Predictions of a model fitted to DFT for materials that may not exist

We ran ML-r2SCAN+U on MnAgLi2F6 in P1 and found that its hole mass is 6.7 m_e.
We ran ML-r2SCAN on RbCuSb2Te4·H2O in Pnma and found that its hole mass is 0.61 m_e.